Output of a DFT surrogate for real and hypothetical materials (not first-principles results).

With ML-r²SCAN and HSE06, we obtain for hexagonal Gd<sub>3</sub>FeInS<sub>7</sub> [P6<sub>3</sub>, #173] a single-crystal elastic constant C12 of 40 GPa.
With ML-HSE, we obtain for monoclinic Cs<sub>2</sub>TaCl<sub>4</sub>F<sub>2</sub> [C2/m, #12] an estimated band gap with SOC of 2.5 eV.